Machine-learning estimates, not calculations

formula  functional  work of separation [J/m²]
TiC (100) (Fm-3m) on a NbAu<sub>2</sub> (10-10) (P6/mmm) substrate  ML-estimated r²SCAN+rVV10  3.32
R-3m Sb2Te2Se(0001) on Pmn21 Cu2ZnSiS4(010)  ML-estimated r²SCAN+rVV10  0.3